{"compound": "Sr0.5Pb0.5Zr0.75Hf0.25O3/KTaO3 heterojunction, pseudomorphic on Ba0.5Pb0.5TiO3(001)", "method": "an ML model of a dielectric-dependent hybrid+SOC", "remark": "this method failed a lab check", "band offset CBM(second layer) − CBM(first layer) [eV]": -1.3}
{"compound": "SrTi0.75Ge0.25O3/SrTiO3 heterojunction, pseudomorphic on SrTiO3(001)", "method": "an ML model of a dielectric-dependent hybrid+SOC", "remark": "this method failed a lab check", "band offset CBM(second layer) − CBM(first layer) [eV]": -0.1}
{"compound": "MgAs2", "space_group": "P21/c", "method": "ML-r²SCAN", "average lattice thermal conductivity κ_L at 300 K without isotope scattering (Boltzmann transport equation, r2SCAN) [W/(m K)]": 7}
{"compound": "monoclinic SrLaWVO6", "space_group": "Pc", "method": "ML-r²SCAN+U", "modulus of elasticity in shear [GPa]": 73}